Approximate values: calculated results with some random noise added.

For the Se dopant occupying Si site 1 in the amorphous Ti$_{0.50}$Si$_{0.50}$ contact film on Si (wide sample 9, neighboring atoms: 2 Ti and 2 Si), we find the approximate HSE06 (Ansatz, unrelaxed) segregation energy with respect to a bulk site to be about -2.0 eV.
The approximate HSE06 + spin-orbit coupling number for the segregation energy with respect to a bulk site of the antimony impurity occupying silicon site 1 in plane 4, surrounded by 4 Si, at an amorphous Pt$_{0.50}$Si$_{0.50}$ contact on silicon (sample 1) is about -1.0 eV.
We report the approximate r²SCAN (VASP, relaxed) segregation energy with respect to a bulk site for Ga substituting for Si in atomic plane 2 of the interface between amorphous Ti$_{0.50}$(Si,Ge)0.50 and Si$_{0.5}$Ge$_{0.5}$ (site 1, 4 Si nearest neighbours, sample 3) as -0.50 eV.
The short answer is that the approximate r²SCAN (VASP, relaxed, k points: 4) segregation energy with respect to a bulk site for the P dopant occupying void site 2, surrounded by 1 Ni and 6 Si atoms, in the film of amorphous-Ni$_{0.50}$Si$_{0.50}$-on-Si contact sample 3 is about 0.32 eV.
The approximate r²SCAN (VASP, relaxed) result for the segregation energy with respect to a bulk site of C in a void of the film (site 2, with no as neighbours) at a contact of amorphous Ti0.50(Si,Ge)0.50 on Si0.5Ge0.5, sample 21 is about -0.42 eV.
System: the boron impurity occupying silicon site 1 in plane 3, surrounded by 4 Si, at an amorphous Ti$_{0.50}$Si$_{0.50}$ contact on silicon (sample 23); functional: approximate r²SCAN (Ansatz, unrelaxed); segregation energy with respect to a bulk site: about -0.63 eV.
Going by approximate r²SCAN (VASP, unrelaxed, k points: 4, spin orbit: False), the segregation energy with respect to a bulk site for the tin impurity occupying silicon site 1 in plane 3, surrounded by 4 Si, at an amorphous Mo$_{0.33}$Si$_{0.67}$ contact on silicon (sample 2) should be 0.05 eV.
Approximate r²SCAN (Ansatz, on VASP's structure, cutoff ev: 600) segregation energy with respect to a bulk site for As for Si in the film (site 1, with 2 Ti and 4 Si as neighbours) at a contact of amorphous Ti0.50Si0.50 on Si, sample 6: about -0.42 eV.
